Predictions of a model fitted to DFT for real and hypothetical materials (not first-principles results)

- SiH4N2O (space group Pnma): ML-r2SCAN+rVV10 predicted minimum direct energy gap 5.4 eV